ML-DFT (r2SCAN) predicts that the (111) surface of La2Pt2Bi (space group P4/mbm) has a WF of 3.3 eV.
ML-DFT (r2SCAN) predicts that monoclinic CaP₂(010) (space group P2₁/c, #14) (from the bulk band edges) has an ionisation energy of 3.3 eV.
ML-DFT (r2SCAN) predicts that amorphous Ge–As–B (40 at.% Ge, 37 at.% As and 23 at.% B) (remark: a learned potential made the glass) has a zero-frequency dielectric constant of 19.
ML-hybrid DFT (HSE06) predicts that amorphous Si₀.₇₃La₀.₁₈Al₀.₀₉Ox (remark: a learned potential made the glass) has an estimated energy gap including band tails of 5.8 eV.
ML-RPBE gives cubic TmPd₆ThSe₄O₄(211) (space group P23, #195) a ΔE_O (RPBE) of 0.8 eV.
ML-DFT (r2SCAN) predicts that monoclinic SrGaNbO₅(010) (space group C2/c, #15) has an ionisation energy of 6.4 eV.
ML-DFT (r2SCAN) predicts that monoclinic In₂Se₂Te (space group Cc, #9) has a shear modulus G of 13 GPa.
ML-hybrid DFT (HSE06) predicts that the (001) surface of NaSrAlO3 (space group P21/c) (from the bulk band edges) has an ionisation energy of 5.9 eV.
ML-DFT (r2SCAN) gives triclinic Mg₃TiO₅(121̄) (space group P1̄, #2) (from the bulk band edges) an ionisation energy of 6.1 eV.
ML-DFT (r2SCAN) predicts that HgGeSi2O6 (space group C2/c) has an estimated bandgap energy of 3.3 eV.
ML-DFT (r2SCAN) predicts that monoclinic Sr₃Ca₂InSbSn₅O₁₈(100) (space group P2₁, #4) has a γ_surf of 1.0 J m-2.
ML-r²SCAN+rVV10 predicts that bilayer PbO (remark: this method failed a lab check) has a work of adhesion (W_ad) of 0.35 J m-2.
ML-r²SCAN+rVV10 predicts that the Ag(001)/rock salt-structured TiC(110) interface (remark: this method failed a lab check) has a separation work of 2.4 J m-2.
ML-DFT (r2SCAN) predicts that PtAlCo (space group P42/mmc) has an estimated bandgap energy of 0.0 eV.
ML-hybrid DFT (HSE06) predicts that rhombohedral Rb₂Ca(TeO₃)₂ (space group R3̄m, #166) has an estimated bandgap energy of 5.0 eV.
ML-DFT (r2SCAN) predicts that monoclinic Cs₆Rb₄Po₅F₃₀ (space group C2, #5) has a K_0 of 22 GPa.
ML-r²SCAN+rVV10 predicts that the rhombohedral PtTe(0001)/chalcopyrite CuBS₂(110) interface (remark: this method failed a lab check) has an ideal work of separation (W_sep) of 0.3 J m-2.
ML-hybrid DFT (HSE06) predicts that monoclinic Ca₃MgGe₂O₈ (space group P2₁/c, #14) has an estimated bandgap energy of 5.6 eV.
ML-DFT (r2SCAN) predicts that cubic Ca₂Sr₆IrPt (space group Fm3̄m, #225) has an estimated bandgap energy of 0.0 eV.
ML-DFT (r2SCAN) gives LiBa2IO6 (space group P4/n) a K_0 of 84 GPa.
ML-r²SCAN, quasi-harmonic to first order gives hexagonal HoPt₄Sb (space group P6/mmm, #191) an average linear CTE at 300 K (r2SCAN) of 11 ×10⁻⁶ K⁻¹.
ML-DFT (r2SCAN) gives a-SiO₂/(Ti,W)O_x/a-HfO₂ (Ti:W = 75:25 in the interlayer) (remark: a learned potential made the glass; this method failed a lab check; the HfO2 is largely crystalline) a threshold voltage shift of -0.15 V.
ML-r²SCAN+rVV10 predicts that Ce2ZrO6 (space group P-3m1) has an estimated bandgap energy of 2.1 eV.
ML-r²SCAN+rVV10 gives rhombohedral Bi₈Te₃ (space group R3̄m, #166) a heat of formation of -0.1 eV per atom.